Estimates, from a fitted model

For each compound: ML-estimated Debye temperature [K]; ML-estimated volume per atom [Å³]; ML-estimated thermal conductivity κ [W/m·K]; ML-estimated Young's modulus E [GPa]; ML-estimated polycrystalline bulk modulus [gigapascals]
AlBMo0.9W0.1 | 645, 11.6, 27.0, 370, 236
YCoIn5 | 263, 22, 47.9, 100, 77
YGe0.01Sb0.99Pt | 283, 23, 2.55, 150, 122
LaCu2Pt2C | 246, 15.6, 14.9, 140, 148
Na2Pt29 | 247, 15.6, 44.2, 190, 253
BeYb | 242, 21, 28.8, 69, 43.3
MgSn2 (No. 194) | 199, 25, 26.5, 42, 41.6
GeBi | 165, 27, 13.2, 56, 49.7
VGaRh2 (No. 225) | 370, 13.7, 8.3, 240, 214
Al3Si | 433, 16.9, 96, 90, 79
Se0.05Hf0.95CoSb (No. 216) | 341, 18.4, 9.9, 200, 142
Tm0.95Sc0.05Cu4Ag | 277, 14.8, 34.7, 120, 119
Mn2Zn5As4F2O18 | 402, 12.2, 2.31, 100, 102
NaGe2Pt2 | 206, 18.1, 23.9, 74, 99
V0.4Ta0.6 | 257, 16.5, 16.0, 140, 189
Hg3PtN | 138, 19.7, 5.4, 62, 83
CaGa2Mo3 | 339, 18.0, 13.4, 160, 133
Ce3As4Pt3 | 245, 21, 1.86, 130, 104
DyCrTe4 | 185, 28, 5.4, 53, 44.0
LuAl2Ni0.1Pd4.9 | 313, 15.3, 34.6, 180, 154
ZnAgBi | 147, 22, 20.3, 43, 60
AgSnAs | 179, 23, 3.00, 55, 58
CoRuBiSe6 | 224, 21, 1.57, 75, 57
CeTaPO (No. 129) | 312, 17.2, 3.62, 170, 134
LiTiSb2S7 | 251, 22, 0.92, 44, 29.6
LiBZn3 | 397, 13.1, 33.7, 130, 78
CdCoN | 331, 12.9, 8.8, 150, 138
ordered AgGaS0.5Se1.5 (No. 5) | 210, 23, 0.65, 50, 54
NdMnIn | 217, 24, 2.34, 76, 56
Lu2InGe2 | 219, 21, 13.9, 90, 79
BaPt2Si2 | 251, 21, 15.1, 120, 87
K5CdGe2N5 | 308, 18.4, 2.18, 60, 52